A fitted model's guesses for real and hypothetical materials.

- TiFeCo2(113) (space group P4/mmm, tetragonal): ML-r²SCAN CO adsorption energy using the regularized-restored SCAN (r²SCAN) functional -2.25 eV
- RaSrSiS4 (space group P21/m, monoclinic): ML-r2SCAN+rVV10 ΔEf -1.86 eV/atom
- Li3Nb4Cu4AgO16 (space group P1), (010) surface: an ML model of the study of adsorption in HSE06+D4 (starting from r2SCAN's structures) ΔE_F* (HSE06+D4) 0.59 eV
- Tl2Sr(CO3)2 (space group R-3m, rhombohedral): ML-HSE ε_inf 3.27
- GaSe (space group P63/mmc), F on Se's site, in the growth that favours it most: ML-r2SCAN+rVV10 with HSE06 band edges (remark: further charges may be stable) energy of defect formation with the Fermi level at the gap centre 1.66 eV
- Ni host with Ru solute at T = 900 K: ML-r²SCAN Gibbs energy of GB segregation -0.23 eV
- Mg3WO6 (space group R3, rhombohedral): ML-r²SCAN ε_inf 3.89
- Sm2GeMoO8 (space group I-4): ML-r²SCAN hole mass 4.9 m_e
- rhombohedral RbTmO2(0001)/cubic GeTe(100): ML-r2SCAN+rVV10 with HSE06 band edges (remark: 4f levels left out) VBO (RbTmO2 − GeTe) -0.29 eV
- NaAl7O2N6 (space group P2/m), (31-1) surface, from the bulk band edges: ML-r²SCAN ionization potential (IP) 5.18 eV
- La2Gd3Lu3O12 (space group R-3), (10-14) surface: ML-r²SCAN surface energy 1.18 J m-2
- Ag2CdGeTe2S2 (space group C2, monoclinic): ML-r²SCAN κL (avg., isotopically pure, 300 K, r2SCAN-BTE) 0.57 W/m-K
- amorphous silicon potassium phosphorus sodium oxide (Si0.42K0.31P0.17Na0.1O1.47): ML-r²SCAN (remark: a learned potential made the glass) εs 5.72
- Sb2S5 (space group Fdd2, orthorhombic): ML-r2SCAN and r2SCAN+rVV10 static εr 11.3
- Mn3Be6CuP2(331) (space group Fm-3m, cubic): ML-r²SCAN work function φ 4.31 eV
- Na2CuO2 (space group P-1, triclinic): ML-r2SCAN+U predicted band-gap energy 1.62 eV